Ag3Cr7O12 (P63/mcm) by ML-r2SCAN+U → electron effective mass 1.63 electron masses
Cs2KRb3Mg5F16 (P21/m, No. 11) by ML-r2SCAN+rVV10 → predicted band gap 7.48 eV